* CaSn2F10 (space group C2/c): ML-r²SCAN bulk over shear modulus 1.8
* rhombohedral Cs<sub>2</sub>BaTaO<sub>3</sub>F<sub>3</sub> (space group #160): ML-r²SCAN net magnetic moment 0.00 μB/atom